According to ML-r²SCAN, V3Zn7Fe14Cu7N8 in P4/mmm has an interband contribution to ε2 at 3 eV of 13.1.

According to ML-r²SCAN, orthorhombic VCrGe2 in Amm2 has an interband contribution to ε2 at 3 eV of 17.4.

At the ML-r²SCAN level, trigonal Y3Pt2Ag in P-3m1 shows an interband contribution to ε2 at 3 eV of 5.48.

According to ML-r²SCAN, tetragonal Zn17Fe3Co3Ni9 in P4/mmm has an interband contribution to ε2 at 3 eV of 10.1.

At the ML-r²SCAN level, Ti3Nb2Mn6 in Cmmm shows an interband contribution to ε2 at 3 eV of 20.8.

According to ML-r²SCAN, InNiAs in P-6m2 has an interband contribution to ε2 at 3 eV of 13.8.

At the ML-r²SCAN level, tetragonal Ca15Ti6Sn3Ru3Rh in I4/mcm shows an interband contribution to ε2 at 3 eV of 10.6.

At the ML-r²SCAN level, orthorhombic Sc2Ni6Pt7Au6 in Amm2 shows an interband contribution to ε2 at 3 eV of 13.5.

According to ML-r²SCAN, Ni2PdZn2 in C2/m has an interband contribution to ε2 at 3 eV of 9.8.

At the ML-r²SCAN level, orthorhombic Zr3Ir2Si2 in Cmcm shows an interband contribution to ε2 at 3 eV of 15.0.

According to ML-r²SCAN, monoclinic Sc6RhAg2 in C2/m has an interband contribution to ε2 at 3 eV of 10.1.

According to ML-r²SCAN, tetragonal ordered Hf3In0.25Al0.75 in P4/mmm has an interband contribution to ε2 at 3 eV of 15.0.

According to ML-r²SCAN, tetragonal BiRh4Ge6 in I-42m has an interband contribution to ε2 at 3 eV of 20.2.

According to ML-r²SCAN, cubic Hf4V2O in Fd-3m has an interband contribution to ε2 at 3 eV of 16.0.

According to ML-r²SCAN, orthorhombic ZnRu2Ga3 in Cmcm has an interband contribution to ε2 at 3 eV of 8.8.

At the ML-r²SCAN level, hexagonal AlMgZn in P6_3/mmc shows an interband contribution to ε2 at 3 eV of 8.4.